Machine-learning estimates, not calculations

| crystal | method | W_sep [J/m²] |
|---|---|---|
| Ga2Se3(010) grown on GeSe(001) | surrogate r2SCAN+rVV10 | 0.43 |